Estimated by a model fitted to DFT

Task: estimate the estimated HSE06 hybrid DFT result for B on Hf's site next to interstitial Fe in monoclinic HfO2 (space group P21/c) (remark: shallow levels aren't counted).
Answer: charge-state transition level (0/1+) referenced to the VBM 2.93 eV

Q: What does ML-estimated HSE06 hybrid DFT give for a pair made of Al-site Zn and O-site Ga in corundum (Al2O3) (remark: shallow levels aren't counted)?
A: The charge-state transition level (2-/1-) referenced to the VBM is 4.85 eV.

Q: What does surrogate HSE06 hybrid DFT give for a pair made of Zr-site Sn and Zr-site Ga in monoclinic ZrO2 (space group P2_1/c) (remark: shallow levels aren't counted)?
A: The charge-state transition level (1+/2+) referenced to the VBM is 0.31 eV.

Q: What does estimated HSE06 hybrid DFT give for C on N's site next to C on N's site in β-Si3N4 (space group P63/m) (remark: shallow levels aren't counted)?
A: The charge-state transition level (0/1+) referenced to the VBM is 1 eV.

Task: estimate the estimated HSE06 hybrid DFT result for a pair made of a N interstitial and Ga-site La in monoclinic Ga2O3 (remark: shallow levels aren't counted).
Answer: charge-state transition level (1+/2+) referenced to the VBM 1.27 eV

Q: What does ML-estimated HSE06 hybrid DFT give for a pair made of Al-site La and Al-site Ca in w-AlN (remark: shallow levels aren't counted)?
A: The charge-state transition level (1+/2+) referenced to the VBM is 0.19 eV.